- a-SiO$_2$/a-HfO$_2$ (oxide layer: 75% La + 25% Sr): ML-r2SCAN meta-GGA (remark: a learned potential made the glass; this method failed a lab check; the HfO2 is largely crystalline) threshold shift -0.82 V
- lanthanum scandate/LaGa$_{0.5}$Sc$_{0.5}$O$_3$ heterostructure, strained to NaNbO$_3$ (001): an ML model of a dielectric-dependent hybrid+SOC (remark: this method failed a lab check) electron barrier from the first layer into the second 0.4 eV
- (130)-oriented orthorhombic KNd2CuSe4 surface in Cmcm, No. 63: ML-r²SCAN+rVV10 (remark: 4f levels left out) ionization potential 4.5 eV
- monoclinic Y$_2$PbTe$_4$ (001) in C2/m, No. 12: ML-r²SCAN+rVV10 surface energy 0.3 J/m²
- cubic LaPtPa (110) in F-43m, No. 216: ML-r2SCAN meta-GGA surface energy 1.1 J/m²
- monolayer TiS3 on Ti3C2Cl2: ML-r²SCAN+rVV10 with HSE06 band edges (remark: this method failed a lab check) electron barrier 0.3 eV
- cubic Ga$_5$Cs$_8$H$_{15}$ in Fd-3, No. 203, barium-for-hydrogen substitution (BaH): ML-HSE06 hybrid DFT (remark: further charges may be stable) transition level above valence band (+1/0) 2.1 eV
- Pm-3m K3AuO(110) on Pnma BaI2(100), fit 2: ML-r²SCAN+rVV10 with HSE06 band edges valence offset (film less substrate) 3.1 eV
- monoclinic C$_4$H$_4$O$_5$N in P2$_1$/c, No. 14, carbon self-interstitial (C$_{i}$): ML-r²SCAN with HSE06 band edges (remark: further charges may be stable) transition level above valence band (+1/0) 1.9 eV
- orthorhombic Sb$_2$BaS in Pmc2$_1$, No. 26, erbium-for-barium substitution (ErBa): ML-HSE06 hybrid DFT (remark: further charges may be stable; 4f levels left out) transition level above valence band (+1/0) 0.6 eV
- BePd/silicon (111) Schottky contact: ML-r2SCAN meta-GGA interface energy 0.4 J/m²
- In0.5Al0.5As/CdS on InP(001): ML-HSE06+SOC (remark: this method failed a lab check) hole barrier from the first layer into the second 1.1 eV
- amorphous Ta$_{0.83}$Y$_{0.17}$O$_{1.724}$N$_{0.404}$: ML-r2SCAN meta-GGA (remark: a learned potential made the glass) predicted gap with tail states 2.9 eV
- cubic B$_4$Sb$_3$As in P-43m, No. 215, hydrogen interstitial defect (H$_{i}$): an ML model of the study of a defect (r²SCAN+rVV10, against HSE06's band edges) (remark: further charges may be stable) defect's formation energy in mid-gap, under the growth that favours it 2.3 eV
- amorphous Hf47Fe32Zr21 oxide: ML-r²SCAN+rVV10 (remark: a learned potential made the glass) formation energy -3.3 eV/atom
- amorphous Si$_{49}$H$_{39}$N$_{12}$ (1.806 g/cm3): ML-r²SCAN+rVV10 (remark: a learned potential made the glass) formation energy -0.1 eV/atom
- orthorhombic W$_2$Rh$_2$Pt$_2$IrCu in Pmmm, No. 47: ML-r2SCAN meta-GGA bulk modulus 295 GPa
- lead titanate/AgTa$_{0.5}$Sb$_{0.5}$O$_3$ heterostructure, strained to NaTaO$_3$ (001): an ML model of a dielectric-dependent hybrid+SOC (remark: this method failed a lab check) hole barrier from the first layer into the second 0.9 eV
- tetragonal Be$_2$Ir$_2$Cs (001) in I4/mmm, No. 139: ML-r²SCAN+rVV10 work function 1.7 eV
- Ti6Sc7Ga16 in Fm-3m: ML-r²SCAN, quasi-harmonic to first order mean linear thermal expansion at 300 K by r2SCAN 12 10⁻⁶/K
- zirconium silicon telluride/single-layer platinum diselenide: ML-r²SCAN+rVV10 unrelaxed work of separation 0.3 J/m²
- hexagonal Pt$_2$Pd$_3$La (10-10) in P6/mmm, No. 191: ML-r2SCAN meta-GGA work function 3.1 eV
- tetragonal YCa$_8$ (001) in I4/mmm, No. 139: ML-r2SCAN meta-GGA work function 2.8 eV
- AlAs0.25P0.75/Al0.375Ga0.625As0.75P0.25 on GaAs(110): ML-HSE06+SOC (remark: this method failed a lab check) hole barrier from the first layer into the second -0.5 eV